Sn in hcp Co at 500 K | ML-DFT (r2SCAN) | free energy of segregation to grain boundaries -0.57 eV
Ni host with Si solute at T = 550 K | ML-DFT (r2SCAN) | free energy of segregation to grain boundaries -0.41 eV
Cu host with Ca solute at T = 850 K | ML-DFT (r2SCAN) | free energy of segregation to grain boundaries -1.33 eV
Si in Pd at 450 K | ML-DFT (r2SCAN) | free energy of segregation to grain boundaries -0.95 eV